Output of a DFT surrogate for known or invented materials (not first-principles results).

| Formula | Space group | Theory | α_s (opaque sample) [%] |
|---|---|---|---|
| hexagonal Ru2Ca | P6/mmm, No. 191 | ML-r²SCAN | 38.9 |
| rhombohedral SnZn6Co12 | R-3m, No. 166 | ML-r²SCAN | 34.6 |